Machine-learned estimates follow: all values approximate what the named method would give, and none is a calculation or measurement. Some random noise has been added.

The estimated r2SCAN prediction for the segregation energy (energy change on moving the dopant from inside the semiconductor to its most stable interface site) of a single W interstitial at the boundary between Si(001) and a film of amorphous AlO1.29N0.14 (remark: an idealized interface; a learned potential made the glass) is about -0.10 eV.
If you need the dopant segregation energy (positive if the dopant prefers the semiconductor interior to every interface site) for the V3Ge (relaxed from COD 1538974)/SiGe(001) heterointerface hosting the Mo interstitial (remark: an idealized interface), estimated r2SCAN gives -2.3 eV.
Applied to an extra Ru atom between lattice sites at the Ni3Ge/SiGe(001) interface (remark: an idealized interface), estimated r2SCAN gives the interface segregation energy (lowest-energy interface site minus semiconductor bulk site) as -2.13 eV.
The estimated r2SCAN value of the segregation energy (final minus initial energy as the dopant leaves the semiconductor interior for the best interface site) for a substitutional Ga atom at the ErSi/SiGe(001) interface (remark: an idealized interface) is -0.3 eV.
Question: For ScGa on SiGe(110) with the Sb-on-Si substitution at the interface (remark: an idealized interface), what is the segregation energy (minimum dopant energy over interface sites minus its energy within the semiconductor) in estimated r2SCAN? Answer: -1.31 eV.
At the estimated r2SCAN level, the segregation energy (minimum dopant energy over interface sites minus its energy within the semiconductor) for a single Sc interstitial at the TaPt2 (relaxed from COD 1523693)/Si(001) interface (remark: an idealized interface) is -2.7 eV.
Result for a single Al atom replacing Ge at the junction of Pt3Si and Ge(001) (remark: an idealized interface), estimated r2SCAN level, dopant segregation energy: -1.1 eV.
As for Mn at an interstitial site in the interfacial region of IrSi/SiGe(110) (remark: an idealized interface), the segregation energy with estimated r2SCAN comes out at -1.83 eV.
Evaluating the dopant segregation energy (best interface site relative to the semiconductor interior, negative if the interface is preferred) for Zn substituting for Si at the plane of contact between V3Si (A15) and Si(110) (remark: an idealized interface) with estimated r2SCAN gives -2.03 eV.
In this work, the dopant segregation energy (positive if the dopant prefers the semiconductor interior to every interface site) for an interstitial B atom where Ni3Ge meets Si(110) (remark: an idealized interface) at the estimated r2SCAN level is -3.35 eV.
The estimated r2SCAN number for the interface segregation energy of the Cl interstitial at the interface of Si(110) with an overlayer of BaGe6 (remark: an idealized interface) is -5.49 eV.
For Ga at a site normally held by Si at an interface site in the Pt/SiGe(001) stack (remark: an idealized interface), the segregation energy per atom (most stable interface position minus a position inside the semiconductor) expected from estimated r2SCAN is -0.4 eV.
At the estimated r2SCAN level, the energy of segregation (dopant at the optimal interface site minus dopant in the semiconductor) for Pt at an interstitial site at the interface of SiGe(001) with an overlayer of Ni3Si (remark: an idealized interface) is -2.8 eV.
